Estimated by a model fitted to DFT

## I-42m Cu2CdSnTe4(101) on I4/mmm Ba2PbO4(110)
ML-estimated r2SCAN+rVV10 results
work of separation: 1.18 J/m^2